| formula | space group | theory | ε_ion |
|---|---|---|---|
| strontium titanium copper nitride Sr3Ti2CuN5 | P-1 | ML-DFT-r2SCAN | 11.3 |
| Eu8TeS3F8 | P-3m1 | ML-DFT-r2SCAN | 8.6 |
| scandium iron oxide Sc3FeO6 | P-3 | ML-DFT-r2SCAN | 13.7 |
| ScAg3Bi2S6O24 | C2/m | ML-DFT-r2SCAN | 12.0 |
| cesium sodium indium iodide Cs2NaInI6 | Fm-3m | ML-r2SCAN+U+rVV10 and HSE06 | 4.48 |
| CdGaAsS | P-42m | ML-r2SCAN and r2SCAN+rVV10 | 3.09 |
| AsBO4 | I-4 | ML-DFT-r2SCAN | 2.76 |
| calcium phosphide | R-3c | ML-DFT-r2SCAN | 6.0 |